Q: What does ML-DFT-HSE06 give for Nd3MoSi6O18 (P3) (remark: 4f levels left out)?
A: The estimated band gap is 3.72 eV.

Task: estimate the ML-DFT-HSE06 result for MgNi(BO3)2 (#148).
Answer: electronic contribution to the dielectric constant 5.05

Task: estimate the ML-r2SCAN+rVV10 result for RbGa3F8 (#129).
Answer: bulk modulus K 54 GPa

Task: estimate the ML-r2SCAN with HSE06's shift result for amorphous Si49S8Te43 (remark: a learned potential made the glass; this method failed a lab check).
Answer: estimated E_Tauc 1.22 eV